Estimates for ideal, clean interfaces

Task: estimate the estimated r2SCAN+rVV10 result for Pm-3m TbZn(110) on Pm-3m BaNbO3(110).
Answer: separation work 1.88 J/m2

Q: What does estimated r2SCAN+rVV10 give for the tetragonal Ta₂B (001)/tetragonal Cu₂ZnGeSe₄ (001) interface (remark: this method failed a lab check: work of separation)?
A: The separation work is 2.56 J/m2.